These calculated values have been blurred a little, so none is exact

| Crystal | Space group | Case | Method | Remark | Result |
|---|---|---|---|---|---|
| monoclinic hafnium oxide | - | N-Nb pair (N_{i}–Nb_{Hf}) | approximate HSE | Nb_Hf–N_i can rearrange into a lower defect; N_i can rearrange into a lower defect | E_b (positive = bound) for (Nb_{Hf}-N_{i})⁴⁺ from Nb_{Hf}⁺ + N_{i}³⁺ -0.12 eV |
| α-quartz silica | P3_221 | H-H pair (H_{i}–H_{i}) | approximate HSE | - | E_b (positive = bound) for (H_{i}-H_{i})⁰ from H_{i}⁻ + H_{i}⁺ 3.73 eV |
| zinc-blende Si0.5Ge0.5 | - | B-B pair (BSi–BGe), alloy in an ordered configuration | approximate HSE | B_Si(-1) can rearrange into a lower defect | E_b (positive = bound) for neutral pair from neutral constituents -0.52 eV |
| α-Al2O3 | R-3c | Ca on Al's site next to Hf on Al's site | approximate HSE | - | E_b (positive = bound) for (Ca_{Al}-Hf_{Al})²⁺ from Ca_{Al}⁺ + Hf_{Al}⁺ 0.29 eV |